CdSe [R3m], (11-20) surface by ML-r2SCAN -> ionization potential (IP) 6.0 eV
orthorhombic Ge$_{2}$SiO$_{6}$ [Pnma], (001) face by ML-r2SCAN -> ionization potential (IP) 8.1 eV
LiHf2N3 [Immm], (013) surface by ML-r2SCAN -> ionization potential (IP) 4.3 eV
tetragonal CdSi$_{3}$S$_{6}$O [P4$_{3}$22], (001) face by ML-r2SCAN -> ionization potential (IP) 6.4 eV
CuHgOI [Pmma], (001) surface by ML-r2SCAN+rVV10 -> ionization potential (IP) 5.2 eV
rhombohedral KSc(CS$_{3}$)$_{2}$ [R$\bar{3}$], (0001) face by ML-r2SCAN -> ionization potential (IP) 4.7 eV
ZrSnO3 [Pnma], (001) surface by ML-r2SCAN -> ionization potential (IP) 5.3 eV
Ti2HfTaON5 [Pc], (010) surface by ML-r2SCAN -> ionization potential (IP) 5.9 eV
tetragonal FeCrWO$_{6}$ [P4$_{2}$nm], (100) face by ML-r2SCAN -> ionization potential (IP) 6.7 eV
orthorhombic LiAg$_{7}$Fe$_{8}$Ta$_{8}$S$_{32}$ [Fmm2], (110) face by ML-r2SCAN -> ionization potential (IP) 5.4 eV
trigonal GeAt$_{2}$IrAuS [P3], (10$\bar{1}$1) face by ML-r2SCAN -> ionization potential (IP) 5.1 eV
rhombohedral Ba$_{2}$SbBr [R$\bar{3}$m], (0001) face by ML-r2SCAN -> ionization potential (IP) 3.9 eV